# Surrogate-model predictions for real and hypothetical materials (not first-principles results)

Cs10K2Zr2In11IBr12 (P-1) was studied in ML-r2SCAN+rVV10, where its CBM effective mass equals 1.16 m0.
Within ML-r2SCAN, Ba4CaLu2CoO12 (Cmcm) is found to have a CBM effective mass of 5.9 m0.
Cs2KSm2ScF12 (Fm-3m) was studied in ML-r2SCAN, where its CBM effective mass equals 0.92 m0.
Within ML-r2SCAN+rVV10, LiAuF4 (Cmc21) is found to have a CBM effective mass of 3.4 m0.
LiMgI3 (Pnma) was studied in ML-r2SCAN+rVV10, without spin-orbit coupling, over all directions, where its CBM effective mass equals 0.65 m0.
Within ML-r2SCAN, AlGaNi4H14O14 (Pm) is found to have a CBM effective mass of 3.2 m0.
C10H8N12O2Zn2 (P4/n) was studied in ML-r2SCAN+rVV10, where its CBM effective mass equals 5.9 m0.
Within ML-r2SCAN+rVV10, Li2CaAt4 (C2/m) is found to have a CBM effective mass of 0.37 m0.
Within ML-r2SCAN+U+rVV10, CdAg2I2Cl6 (C2/m) is found to have a CBM effective mass of 0.85 m0.
HfMo2O8 (R-3) was studied in ML-r2SCAN, where its CBM effective mass equals 1.46 m0.
Within ML-r2SCAN, SrIrSO6 (P312) is found to have a CBM effective mass of 8.8 m0.
Within ML-r2SCAN, Ba12Tl7AgPt4S24 (P-3m1) is found to have a CBM effective mass of 0.94 m0.
Within ML-r2SCAN, Tl2HfO3 (Cmc21) is found to have a CBM effective mass of 0.58 m0.
Within ML-r2SCAN+U+rVV10, InCrBr6 (C2) is found to have a CBM effective mass of 5.6 m0.
MgFeMoO4 (I-4) was studied in ML-r2SCAN+U, where its CBM effective mass equals 6.2 m0.
Within ML-r2SCAN, YScTe2S2 (P1) is found to have a CBM effective mass of 0.51 m0.
Within ML-HSE06 with spin-orbit coupling where it matters, over all directions, Mg2PO4 (Fd-3m) is found to have a CBM effective mass of 0.97 m0.
Ag2HgF4 (Cmmm) was studied in ML-r2SCAN, where its CBM effective mass equals 0.44 m0.
Within ML-r2SCAN+rVV10, C10H6Br2 (Pnma) is found to have a CBM effective mass of 3.1 m0.
Sc2InN3 (I4/mmm) was studied in ML-r2SCAN, where its CBM effective mass equals 0.37 m0.
RbAgYCl5 (I-4) was studied in ML-r2SCAN+rVV10, where its CBM effective mass equals 1.17 m0.
Within ML-r2SCAN+rVV10, CaCd3Se4 (P-43m) is found to have a CBM effective mass of 0.174 m0.
Within ML-r2SCAN, KTlPbO3 (P21/m) is found to have a CBM effective mass of 0.59 m0.
KBe2Cl5 (P21/m) was studied in ML-r2SCAN+rVV10, where its CBM effective mass equals 0.47 m0.